These calculated values have been blurred a little, so none is exact

Q: What does approximate HSE06 give for the In_Hf-Ta_Hf pair in monoclinic HfO2?
A: The binding energy of the pair in charge state 0 is 0.46 eV.